# Neural-network predictions for real and hypothetical materials

Formula  Theory  Electron barrier [eV]
interface between Cr (110) and MgWO4 (−111)  ML-r2SCAN+rVV10 with HSE06 band edges  0.73
interface between Pd (111) and Sb2O3 (100)  ML-r2SCAN+rVV10 with HSE06 band edges  1.61
interface between Au (001) and La2SiO5 (−101)  ML-r2SCAN+rVV10 with HSE06 band edges  3.55
interface between Ir (001) and NaTaO3 (120)  ML-r2SCAN+rVV10 with HSE06 band edges  0.86
interface between Tl (0001) and Nb2O5 (111)  ML-r2SCAN+rVV10 with HSE06 band edges  0.50
interface between Bi (0001) and ZnAl2O4 (001)  ML-r2SCAN+rVV10 with HSE06 band edges  2.68
interface between Pt3Sn (111) and baddeleyite-type HfO2 (001)  ML-r2SCAN+rVV10 with HSE06 band edges  2.17
Cr(110) on LiCl(001) (rock salt structure)  ML-r2SCAN+rVV10 with HSE06 band edges  2.98
Li(110) on ZrO2(−111) (baddeleyite structure)  ML-r2SCAN+rVV10 with HSE06 band edges  0.64
Cu(111) on Li2CO3(001) (zabuyelite structure)  ML-r2SCAN+rVV10 with HSE06 band edges  4.13
interface between Li (110) and LiTaO3 (10−10)  ML-r2SCAN+rVV10 with HSE06 band edges  0.42
interface between CuAu (101) and CaO (001)  ML-r2SCAN+rVV10 with HSE06 band edges  3.16
interface between Zn (0001) and MoO3 (100)  ML-r2SCAN+rVV10 with HSE06 band edges  0.44
interface between AgMg (110) and WO3 (−101)  ML-r2SCAN+rVV10 with HSE06 band edges  -0.04
interface between Ti (0001) and BeO (11−20)  ML-r2SCAN+rVV10 with HSE06 band edges  4.50
interface between Pt (001) and YF3 (111)  ML-r2SCAN+rVV10 with HSE06 band edges  5.18
interface between Ba (110) and ThO2 (110)  ML-r2SCAN+rVV10 with HSE06 band edges  1.42
interface between Mg (0001) and TeO2 (101)  ML-r2SCAN+rVV10 with HSE06 band edges  1.35
interface between Ni (001) and LaAlO3 (11−20)  ML-r2SCAN+rVV10 with HSE06 band edges  1.64
interface between Sb (0001) and MgCO3 (10−14)  ML-r2SCAN+rVV10 with HSE06 band edges  2.97
interface between Au (001) and Li2O (111)  ML-r2SCAN+rVV10 with HSE06 band edges  5.16
interface between Pd (111) and ScPO4 (100)  ML-r2SCAN+rVV10 with HSE06 band edges  2.67
interface between Mo (110) and Al-terminated LiAlO2 (101)  ML-r2SCAN+rVV10 with HSE06 band edges  2.83
interface between Zr (0001) and Na2O (110)  ML-r2SCAN+rVV10 with HSE06 band edges  0.01
TiN(001) on Li2O(110) (antifluorite structure)  ML-r2SCAN+rVV10 with HSE06 band edges  2.65
interface between Sb (0001) and LaAlO3 (10−10)  ML-r2SCAN+rVV10 with HSE06 band edges  2.23
interface between Pt (001) and Cu2O (111)  ML-r2SCAN+rVV10 with HSE06 band edges  1.20
interface between Ni (001) and CaTiO3 (100)  ML-r2SCAN+rVV10 with HSE06 band edges  0.25
interface between Nb (110) and Li2CO3 (001)  ML-r2SCAN+rVV10 with HSE06 band edges  2.72
RuAl(110) on CaF2(111) (fluorite structure)  ML-r2SCAN+rVV10 with HSE06 band edges  3.60
Ir(111) on ZnF2(100) (rutile structure)  ML-r2SCAN+rVV10 with HSE06 band edges  2.29